Rough figures, taken from calculations and perturbed at random.

The approximate DFT-HSE06 number for the impurity segregation energy (interface minus bulk Al0.5Ga0.5As) of Te_As at the Al0.5Ga0.5As/GaAs(001) interface (at a coverage of 1.56 × 10¹⁴ atoms cm⁻²) is -0.02 eV.
Approximate DFT-r2SCAN migration barrier Em in the [0 1 0] direction for diffusion of interstitial Ca in θ-Al2O3 (+2 charge state): 1.04 eV.
The approximate PBE0 prediction for the acceptor ionization energy (0/1-) of Ti on the Mg site complexed with an interstitial H atom in B1 MgO is about 6.35 eV.
The 3D migration energy barrier Em for diffusion of interstitial N in zinc-blende BAs (+1 charge state), according to approximate DFT-r2SCAN, is 1.24 eV.
What does approximate DFT-HSE06 give for the interface segregation energy E_seg with respect to bulk Si of antimony occupying Ge or Si lattice sites at the interface of Si0.5Ge0.5 on (110)-oriented silicon (at a coverage of 1.19 × 10¹⁴ atoms cm⁻²) (remark: the alloy is an ordered stand-in)? 0.0 eV.
The approximate DFT-HSE06 value of the Eb for neutral defects (energy released on pairing) for F on the O site complexed with Ga on the Al site in θ-Al2O3 (No. 12) is 1.14 eV.
In the approximate DFT-HSE06 description of S on the O site complexed with Ta on the Hf site in monoclinic HfO2 (No. 14) (remark: a level of S_O–Ta_Hf may be missing), the metastable (3+/2+) CTL below the CBM is about 3.69 eV.
Our approximate DFT-r2SCAN estimate of the impurity segregation energy (interface minus bulk AlAs) for Ge replacing Al or Ga at the interface of AlAs grown on GaAs(001) (at a coverage of 0.78 × 10¹⁴ atoms cm⁻²) is 0.0 eV.
The conduction band step from the bottom layer to the top layer for SrFI/MoSi2N4 bilayer, according to approximate r2SCAN+rVV10 with HSE06 band edges, is 1.2 eV.
The approximate PBE0 prediction for the Eb for (Sb_Sn–Zn_Sn)[1-] from Sb_Sn[1+] + Zn_Sn[2-] (energy released on pairing) of Sb on the Sn site complexed with Zn on the Sn site in tetragonal rutile SnO2 is 1.09 eV.
Note on C on the Ga site complexed with Li on the Ga site in wurtzite GaN: donor ionization energy (1+/0) with approximate DFT-HSE06 is about 2.4 eV.
Method: approximate HSE06+SOC; property: valence band step from the second layer to the first layer; structure: InAsSb (Sb content 50%)/InAlSb (In content 56.25%) on a (001) In0.375Al0.625Sb substrate; value: about 0.20 eV.
In this work, the donor ionization energy (1+/0) for Mg on the Sc site complexed with Zr on the Sc site in cubic Sc2O3 (No. 206) at the approximate DFT-HSE06 level is about 5.46 eV.
In the approximate DFT-HSE06 description of As on N's site next to Zn on Ga's site in wurtzite GaN (P63mc) (remark: As_N–Zn_Ga(+3) can rearrange into a lower defect; As_N–Zn_Ga can rearrange into a lower defect), the metastable (3+/2+) CTL below the CBM is 3.06 eV.
Within the approximate DFT-r2SCAN approximation, the lowest energy found relative to the nearest-neighbour configuration for defects 4.49 Å apart in charge state -2 for Al on the Hf site complexed with N on the O site in monoclinic HfO2 (No. 14) takes the value -0.1 eV.
Result for C on the O site complexed with Ta on the Hf site in monoclinic HfO2, approximate DFT-r2SCAN level, lowest energy found relative to the nearest-neighbour configuration for defects 4.92 Å apart in charge state -1: 0.94 eV.
